Learned estimates of DFT results for known or invented materials (not simulated directly).

formula; symmetry; case; theory; remark; result
Ga4SnAs2S; I-42m, #121; temperature: 300 K; ML-r2SCAN+rVV10; -; isotopically pure κ_ph 13 W/(m K)
yttrium gallium cobalt carbide (YGa6CoC6); P-1, #2; -; ML-DFT (r2SCAN); -; bulk modulus K 139 GPa
silicon hafnium aluminum oxynitride glass (Hf/(Si+Hf+Al) = 0.41, Al/(Si+Hf+Al) = 0.09, N/(N+O) = 0.5); -; -; ML-r2SCAN+rVV10; a learned potential made the glass; dens. 6.0 g/cm³
P4/mmm CoPt(101) on Pmc21 AlGaN2(100) [wurtzite (11-20)]; -; -; ML-r2SCAN+rVV10 with HSE06 band edges; this method failed a lab check; electron injection barrier 2.2 eV
(NH4)2Mn3(SeO4)3(OH)2·2H2O; Cmc21; -; ML-r2SCAN+rVV10; -; effective hole mass 25 mₑ
hafnium aluminum boride (HfAl2B2); I4/mmm, #139; (103) surface; ML-DFT (r2SCAN); -; oxygen adsorption energy calculated with the r²SCAN functional -2.3 eV
Gd12GeO20; I23; N on O's site, in the growth that favours it most; ML-r2SCAN with HSE06 band edges; further charges may be stable; formation energy for E_F in the middle of the band gap 2.2 eV
CsSc18C9; P-31m; -; ML-DFT (r2SCAN); -; plasma frequency 1.7 eV
lutetium(III) phosphate; I41/amd, #141; temperature: 300 K; ML-DFT (r2SCAN); -; isotopically pure κ_ph 16 W/(m K)
CoRh2GeO6; R3, #146; -; ML-r2SCAN+U; -; formation energy per atom -1.3 eV/atom
copper technetium oxide (CuTcO4); P-43m, #215; (221) surface, from the bulk band edges; ML-hybrid DFT (HSE06); -; ionisation energy 7.4 eV
aluminum vanadium sulfide (Al3VS4); I-42m, #121; -; ML-DFT (r2SCAN); -; effective hole mass 2.8 mₑ